Estimates for ideal, clean interfaces

Crystal & Functional & Remark & Work of separation per unit area [J/m2] \\
\hline
Nb5Se4 (100) deposited on RbBr (100) & ML-r2SCAN+rVV10 & this method failed a lab check: work of separation & 0.12 \\
HfTe2 (0001) deposited on SrF2 (110) & ML-r2SCAN+rVV10 & this method failed a lab check: work of separation & 0.25 \\
Fm-3m Ca(100) on P63/mmc Ru(0001) & ML-r2SCAN+rVV10 & - & 2.4 \\
HfSi2 (001) deposited on orthorhombic BiVO4 (010) & ML-r2SCAN+rVV10 & this method failed a lab check: work of separation & 1.43 \\
Pm-3m NbRh3(100) on P63/mmc Zr2InN(0001) & ML-r2SCAN+rVV10 & - & 5.55 \\
Ir (111) deposited on W2C (010) & ML-r2SCAN+rVV10 & - & 5.72 \\
PdHg (110) deposited on AlSb (110) & ML-r2SCAN+rVV10 & this method failed a lab check: work of separation & 1.22 \\
NbIr (101) deposited on La2O2S (01-11) & ML-r2SCAN+rVV10 & this method failed a lab check: work of separation & 1.53 \\
P6/mmm YGa2(0001) on Pbcn W2C(101) & ML-r2SCAN+rVV10 & - & 3.53 \\
P63/mmc Ta3AlC2(0001) on I4/mmm Sm2O2Te(103) & ML-r2SCAN+rVV10 & this method failed a lab check: work of separation & 2.22 \\
TiH2 (101) deposited on HfRu (111) & ML-r2SCAN+rVV10 & - & 3.11 \\
Pm-3m PrCd(100) on Pm-3m NbO(100) & ML-r2SCAN+rVV10 & - & 2.4 \\
Pd (100) deposited on tetragonal YSi2 (103) & ML-r2SCAN+rVV10 & - & 4.48 \\
Sr3BiN (110) deposited on InSb (110) & ML-r2SCAN+rVV10 & - & 0.84 \\
Ti3B4 (001) deposited on Er2O2Se (0001) & ML-r2SCAN+rVV10 & this method failed a lab check: work of separation & 2.08 \\
Ti3AlN (100) deposited on PbS (100) & ML-r2SCAN+rVV10 & this method failed a lab check: work of separation & 2.05 \\